Compound  Symmetry  Functional  Phonon-limited resistivity at 300 K [μΩ cm]
YbSc5PS6  I4/m  ML-r²SCAN  32.9
orthorhombic YIr  Fmm2, no. 42  ML-r²SCAN  28.4
trigonal Cs₇Ag₄  P3, no. 143  ML-r²SCAN  79
YZrPd6  P4/mmm  ML-r²SCAN  8.5
cubic Hf₂NbCr₈B₃  Im3̄m, no. 229  ML-r²SCAN  65
tetragonal AgAu₄  I4/m, no. 87  ML-PBEsol  3.19
tetragonal CaAu₂  I4/mmm, no. 139  ML-PBEsol + spin-orbit coupling  10.8
tetragonal GaNi₄B₄  P4₂/nmc, no. 137  ML-r²SCAN  33.0
monoclinic ZnSn₇TeP₇Pd₄  P2₁/m, no. 11  ML-r²SCAN  69
tetragonal Mn₃Ag₅  I4/mmm, no. 139  ML-PBEsol  9.0
tetragonal ZrNi₃  I4/mmm, no. 139  ML-PBEsol + spin-orbit coupling  14.5
orthorhombic Ba₂PtCuZn₆  Immm, no. 71  ML-r²SCAN  50
cubic PMn₂  Fd3̄m, no. 227  ML-r²SCAN  74
orthorhombic Y₃SiSe₂  Immm, no. 71  ML-PBEsol  18.3
trigonal CuNiSb₃Se₆  P3̄m1, no. 164  ML-r²SCAN  143
Hf2FeB2  P4/mbm  ML-PBEsol  33.2
hexagonal Nb₂In₂C  P6₃/mmc, no. 194  ML-r²SCAN  19.9
tetragonal Co₂Be₂Si  I4/mmm, no. 139  ML-r²SCAN  9.2
CuAlTe  Pmn21  ML-PBEsol  34.6
monoclinic Ti₈GaC₄  C2/m, no. 12  ML-r²SCAN  67
cubic Tm₂Ti₇Co₆Ni₄Bi₂  Fm3̄m, no. 225  ML-r²SCAN  96
MoSi2-type HfPd₂  -  ML-r²SCAN  13.9
orthorhombic YMg₂Ga₄  Immm, no. 71  ML-r²SCAN  22.4
orthorhombic Ba₃Zn₂Sn₂  Immm, no. 71  ML-PBEsol + spin-orbit coupling  136